# Predictions of a model fitted to DFT for real and hypothetical materials (not simulated directly)

Task: estimate the ML-r²SCAN+U result for HfZrPt<sub>2</sub>O<sub>8</sub> (space group I-42m).
Answer: formation energy -2.2 eV per atom

Q: What does ML-HSE give for the O self-interstitial (O<sub>i</sub>) in BiGaO<sub>3</sub> (space group R3c) (remark: further charges may be stable)?
A: The transition level above valence band (+1/0) is 0.7 eV.